Predictions of a model fitted to DFT (not simulated directly).

With ML-r²SCAN with HSE06's shift, we obtain for amorphous Si0.45B0.29La0.26O0.827N0.599 (remark: a learned potential made the glass; this method failed a lab check) a predicted optical band gap (Tauc) of 4.61 eV.
Calculations on amorphous 20.4Ta2O5-20.4Sc2O3-35.2HfO2-23.9SiO2 (mol%) with ML-r²SCAN with HSE06's shift (remark: a learned potential made the glass; this method failed a lab check) yield a predicted optical band gap (Tauc) of 5.10 eV.
Calculations on amorphous Y30Ge20Se50 with ML-r²SCAN with HSE06's shift (remark: a learned potential made the glass; this method failed a lab check) yield a predicted optical band gap (Tauc) of 1.84 eV.
With ML-r²SCAN with HSE06's shift, we obtain for amorphous 57GeO2-43SiO2 (mol%) (remark: a learned potential made the glass; this method failed a lab check) a predicted optical band gap (Tauc) of 5.47 eV.
With ML-r²SCAN with HSE06's shift, we obtain for amorphous In25Ge18Se57 (remark: a learned potential made the glass; this method failed a lab check) a predicted optical band gap (Tauc) of 1.15 eV.
Calculations on amorphous Zr39Al31B30 oxide with ML-r²SCAN with HSE06's shift (remark: a learned potential made the glass; this method failed a lab check) yield a predicted optical band gap (Tauc) of 5.42 eV.
With ML-r²SCAN with HSE06's shift, we obtain for amorphous Zr0.7Si0.3O0.898N0.735 (remark: a learned potential made the glass; this method failed a lab check) a predicted optical band gap (Tauc) of 3.40 eV.
With ML-r²SCAN with HSE06's shift, we obtain for amorphous Ge27Sb5Te52S16 (remark: a learned potential made the glass; this method failed a lab check) a predicted optical band gap (Tauc) of 0.69 eV.